This document contains no calculations or measurements, only machine-learned estimates of what each named method would give. Some random noise has been added.

With exchange and correlation described by surrogate HSE06, the cluster binding energy (isolated neutral vacancy and dopants minus the neutral cluster) for the C2V complex in Ge (Fd-3m) is about 0.24 eV.
In the surrogate r2SCAN description of the C interstitial at the buried interface of HfRh-covered Si(001) (remark: an idealized interface), the bulk-to-interface transfer energy (dopant energy at the best interface site minus that in the semiconductor) is -3.8 eV.
The short answer is that the surrogate HSE06 defect-pair binding energy for the 1NN complex of Be at a site normally held by Ga with one B atom in an interstitial position in GaAs (F-43m) (remark: all defects neutral) is 1.83 eV.
Applied to the Cu(001)/rock salt-type TiN(001) interface with 2.5 Cr atoms per square nanometre (remark: this method has passed no lab check, and failed one on pairs that react), surrogate r2SCAN+rVV10 gives the interfacial work of separation (both surfaces relaxed, impurity retained by the one that binds it more strongly) as 1.93 J/m².
The surrogate r2SCAN result for the interfacial segregation energy (energy at the preferred interface site, taking the semiconductor interior as zero) of N occupying one Si site at the interface between TiB2 and Si(111) (remark: an idealized interface) is -2.39 eV.
Surrogate r2SCAN | one Ni atom in an interstitial position where Ti meets SiGe(110) (remark: an idealized interface) | segregation energy (final minus initial energy as the dopant leaves the semiconductor interior for the best interface site) | -2.60 eV
The surrogate r2SCAN number for the segregation energy (minimum dopant energy over interface sites minus its energy within the semiconductor) of one Sc atom in an interstitial position at the junction of TaGe2 and Si(001) (remark: an idealized interface) is -2.1 eV.
For reference, the surrogate HSE06 binding energy (drop in energy from two distant neutral defects to one neutral pair) for an adsorbed O atom and an adsorbed Pt atom on neighbouring sites in monolayer WSe2 is about 1.9 eV.
As for Zn at an interstitial site at the interface between ZrGe and Si(001) (remark: an idealized interface), the segregation energy (negative when the best interface site is more stable than a site inside the semiconductor) with surrogate r2SCAN comes out at -3.0 eV.
For reference, the surrogate r2SCAN+rVV10 relaxed work of separation (impurity left on the energetically preferred surface) for the Nb(110)/C49-type HfSi2(111) junction incorporating 1 ML of N (remark: this method has passed no lab check, and failed one on pairs that react) is about 1.4 J/m2.
Entry for NiAl(110)/MoSi2(001) (molybdenum disilicide structure) with B at 0.40 monolayer coverage between film and substrate (remark: this method has passed no lab check, and failed one on pairs that react): surrogate r2SCAN+rVV10 film-substrate work of separation (including relaxation, with the impurity remaining on the surface where it is more stable) = 3.29 J/m2.
Property: segregation energy per dopant atom; system: the VGe2/Ge(110) heterointerface hosting the Fe_i defect (remark: an idealized interface); surrogate r2SCAN value: -2.37 eV.
The short answer is that the surrogate r2SCAN dopant segregation energy for the ReSi/Si(111) interface with a single S interstitial (remark: an idealized interface) is about -1.6 eV.
For reference, the surrogate r2SCAN film-substrate work of separation (including relaxation, with the impurity remaining on the surface where it is more stable) for an overlayer of Sn(100) on Al2O3(0001) (corundum structure) with H at a coverage of 3/4 ML at the buried interface (remark: not checked against measurements) is 0.1 J/m2.
In surrogate r2SCAN, the relaxed work of adhesion associated with a layer of In(101) on a substrate of FeB-type TiSi(001) with Cl at 0.25 monolayer coverage sandwiched between them (remark: not checked against measurements) is 0.76 J/m².
As for amorphous La2O3 on Si(001) with a single Pd interstitial at the interface (remark: an idealized interface; a learned potential made the glass), the interface segregation energy with surrogate r2SCAN comes out at -0.5 eV.
